Approximate values from a learned model for real and hypothetical materials

Within an ML model of the study of a defect (r2SCAN, against HSE06's band edges), Cr(In) in indium monosulfide in Pnnm, #58 (remark: further charges may be stable) is found to have a defect formation energy E_f (EF at midgap, most favorable chemical potentials) of 1.76 eV. Vanadium at the niobium position in lithium tantalum niobium oxide (Li₈TaNb₇O₂₄) in R3, #146 was studied in an ML model of the study of a defect (r2SCAN, against HSE06's band edges) (remark: further charges may be stable), where its defect formation energy E_f (EF at midgap, most favorable chemical potentials) equals 0.18 eV.